1. junction between In₀.₂₅Al₀.₇₅As₀.₁₂₅Sb₀.₈₇₅ and InGaAs (In fraction 0.6875) on AlP₀.₅₆₂₅Sb₀.₄₃₇₅(001): ML-HSE06 with spin–orbit coupling (remark: this method failed a lab check) band offset VBM(In₀.₂₅Al₀.₇₅As₀.₁₂₅Sb₀.₈₇₅) − VBM(In₀.₆₈₇₅Ga₀.₃₁₂₅As) 0.55 eV
2. junction between InGaAs (In fraction 0.6875) and Al₀.₅₆₂₅Ga₀.₄₃₇₅As₀.₃₇₅Sb₀.₆₂₅ on GaSb(110): ML-HSE06 with spin–orbit coupling (remark: this method failed a lab check) band offset VBM(In₀.₆₈₇₅Ga₀.₃₁₂₅As) − VBM(Al₀.₅₆₂₅Ga₀.₄₃₇₅As₀.₃₇₅Sb₀.₆₂₅) -0.18 eV
3. junction between InP and InGaAs (In fraction 0.375) on AlAs₀.₂₅P₀.₇₅(001): ML-HSE06 with spin–orbit coupling (remark: this method failed a lab check) band offset VBM(InP) − VBM(In₀.₃₇₅Ga₀.₆₂₅As) -0.46 eV
4. Hg0.125Zn0.4375Cd0.4375S0.4375Te0.5625/Zn0.3125Cd0.25Mg0.4375Se on InP(110): ML-HSE06 with spin–orbit coupling (remark: this method failed a lab check) band offset VBM(Hg₀.₁₂₅Zn₀.₄₃₇₅Cd₀.₄₃₇₅S₀.₄₃₇₅Te₀.₅₆₂₅) − VBM(Zn₀.₃₁₂₅Cd₀.₂₅Mg₀.₄₃₇₅Se) 0.99 eV
5. junction between GaAsSb (Sb fraction 0.5) and GaP on InP(001): ML-HSE06 with spin–orbit coupling (remark: this method failed a lab check) band offset VBM(GaAs₀.₅Sb₀.₅) − VBM(GaP) 0.43 eV
6. junction between InGaAs (In fraction 0.6875) and In₀.₁₈₇₅Al₀.₆₂₅Ga₀.₁₈₇₅As₀.₄₃₇₅Sb₀.₅₆₂₅ on InP(110): ML-HSE06 with spin–orbit coupling (remark: this method failed a lab check) band offset VBM(In₀.₆₈₇₅Ga₀.₃₁₂₅As) − VBM(In₀.₁₈₇₅Al₀.₆₂₅Ga₀.₁₈₇₅As₀.₄₃₇₅Sb₀.₅₆₂₅) -0.21 eV
7. CdSe0.75Te0.25/Al0.625Ga0.375As0.5625Sb0.4375 on InAs(001): ML-HSE06 with spin–orbit coupling (remark: this method failed a lab check) band offset VBM(CdSe₀.₇₅Te₀.₂₅) − VBM(Al₀.₆₂₅Ga₀.₃₇₅As₀.₅₆₂₅Sb₀.₄₃₇₅) -0.70 eV
8. AlAs/In0.25Ga0.75P on GaAs0.4375Sb0.5625(110): ML-HSE06 with spin–orbit coupling (remark: this method failed a lab check) band offset VBM(AlAs) − VBM(In₀.₂₅Ga₀.₇₅P) -0.21 eV
9. junction between In₀.₁₂₅Al₀.₆₂₅Ga₀.₂₅N and GaN on Al₀.₅Ga₀.₅N(10−10): ML-HSE06 with spin–orbit coupling (remark: this method failed a lab check) band offset VBM(In₀.₁₂₅Al₀.₆₂₅Ga₀.₂₅N) − VBM(GaN) -0.32 eV
10. junction between In₀.₇₅Al₀.₂₅As₀.₉₃₇₅Sb₀.₀₆₂₅ and In₀.₁₈₇₅Ga₀.₈₁₂₅As₀.₆₂₅Sb₀.₃₇₅ on GaSb(001): ML-HSE06 with spin–orbit coupling (remark: this method failed a lab check) band offset VBM(In₀.₇₅Al₀.₂₅As₀.₉₃₇₅Sb₀.₀₆₂₅) − VBM(In₀.₁₈₇₅Ga₀.₈₁₂₅As₀.₆₂₅Sb₀.₃₇₅) -0.42 eV
11. In0.25Al0.3125Ga0.4375As/Hg0.0625Cd0.9375Se0.875Te0.125 on In0.375Ga0.625As(110): ML-HSE06 with spin–orbit coupling (remark: this method failed a lab check) band offset VBM(In₀.₂₅Al₀.₃₁₂₅Ga₀.₄₃₇₅As) − VBM(Hg₀.₀₆₂₅Cd₀.₉₃₇₅Se₀.₈₇₅Te₀.₁₂₅) 0.22 eV
12. junction between InAlAs (In fraction 0.1875) and AlAsP (P fraction 0.9375) on GaAs(110): ML-HSE06 with spin–orbit coupling (remark: this method failed a lab check) band offset VBM(In₀.₁₈₇₅Al₀.₈₁₂₅As) − VBM(AlAs₀.₀₆₂₅P₀.₉₃₇₅) 0.54 eV
13. junction between AlGaAs (Al fraction 0.75) and GaAsSb (Sb fraction 0.1875) on GaP(001): ML-HSE06 with spin–orbit coupling (remark: this method failed a lab check) band offset VBM(Al₀.₇₅Ga₀.₂₅As) − VBM(GaAs₀.₈₁₂₅Sb₀.₁₈₇₅) -0.79 eV
14. junction between AlP and InGaP (In fraction 0.4375) on AlAs₀.₈₇₅Sb₀.₁₂₅(001): ML-HSE06 with spin–orbit coupling (remark: this method failed a lab check) band offset VBM(AlP) − VBM(In₀.₄₃₇₅Ga₀.₅₆₂₅P) -0.41 eV
15. junction between ZnSe and In₀.₁₂₅Al₀.₈₇₅As₀.₃₁₂₅P₀.₆₈₇₅ on GaAs(001): ML-HSE06 with spin–orbit coupling (remark: this method failed a lab check) band offset VBM(ZnSe) − VBM(In₀.₁₂₅Al₀.₈₇₅As₀.₃₁₂₅P₀.₆₈₇₅) -0.25 eV
16. junction between InAlP (In fraction 0.875) and In₀.₁₂₅Al₀.₁₂₅Ga₀.₇₅Sb on Zn₀.₈₇₅Mg₀.₁₂₅Te(001): ML-HSE06 with spin–orbit coupling (remark: this method failed a lab check) band offset VBM(In₀.₈₇₅Al₀.₁₂₅P) − VBM(In₀.₁₂₅Al₀.₁₂₅Ga₀.₇₅Sb) -0.90 eV
17. junction between InGaAs (In fraction 0.375) and GaP on GaAs(001): ML-HSE06 with spin–orbit coupling (remark: this method failed a lab check) band offset VBM(In₀.₃₇₅Ga₀.₆₂₅As) − VBM(GaP) 0.44 eV
18. junction between In₀.₇₅Ga₀.₂₅As₀.₇₅Sb₀.₂₅ and In₀.₇₅Al₀.₂₅As₀.₃₇₅Sb₀.₆₂₅ on InP(001): ML-HSE06 with spin–orbit coupling (remark: this method failed a lab check) band offset VBM(In₀.₇₅Ga₀.₂₅As₀.₇₅Sb₀.₂₅) − VBM(In₀.₇₅Al₀.₂₅As₀.₃₇₅Sb₀.₆₂₅) -0.28 eV
19. junction between AlGaSb (Al fraction 0.125) and InAs₀.₁₂₅P₀.₅Sb₀.₃₇₅ on AlAs₀.₃₇₅Sb₀.₆₂₅(110): ML-HSE06 with spin–orbit coupling (remark: this method failed a lab check) band offset VBM(Al₀.₁₂₅Ga₀.₈₇₅Sb) − VBM(InAs₀.₁₂₅P₀.₅Sb₀.₃₇₅) 0.35 eV
20. junction between Al₀.₈₁₂₅Ga₀.₁₈₇₅As₀.₉₃₇₅P₀.₀₆₂₅ and InAlAs (In fraction 0.0625) on In₀.₉₆₂₅Ga₀.₀₃₇₅P(001): ML-HSE06 with spin–orbit coupling (remark: this method failed a lab check) band offset VBM(Al₀.₈₁₂₅Ga₀.₁₈₇₅As₀.₉₃₇₅P₀.₀₆₂₅) − VBM(In₀.₀₆₂₅Al₀.₉₃₇₅As) 0.08 eV
21. junction between GaAsP (P fraction 0.4375) and MgSTe (Te fraction 0.375) on Zn₀.₆₂₅Cd₀.₃₇₅Te(001): ML-HSE06 with spin–orbit coupling (remark: this method failed a lab check) band offset VBM(GaAs₀.₅₆₂₅P₀.₄₃₇₅) − VBM(MgS₀.₆₂₅Te₀.₃₇₅) 1.14 eV
22. junction between Al₀.₃₁₂₅Ga₀.₆₈₇₅As₀.₈₁₂₅P₀.₁₈₇₅ and AlGaAs (Al fraction 0.4375) on GaAs(001): ML-HSE06 with spin–orbit coupling (remark: this method failed a lab check) band offset VBM(Al₀.₃₁₂₅Ga₀.₆₈₇₅As₀.₈₁₂₅P₀.₁₈₇₅) − VBM(Al₀.₄₃₇₅Ga₀.₅₆₂₅As) 0.01 eV
23. junction between ZnCdS (Zn fraction 0.25) and ZnSSe (Se fraction 0.9375) on Si₀.₂₅Ge₀.₇₅(001): ML-HSE06 with spin–orbit coupling (remark: this method failed a lab check) band offset VBM(Zn₀.₂₅Cd₀.₇₅S) − VBM(ZnS₀.₀₆₂₅Se₀.₉₃₇₅) -0.56 eV
24. junction between SiGe (Ge fraction 0.15625) and AlAs on GaAs(110): ML-HSE06 with spin–orbit coupling (remark: this method failed a lab check) band offset VBM(Si₀.₈₄₃₇₅Ge₀.₁₅₆₂₅) − VBM(AlAs) 0.61 eV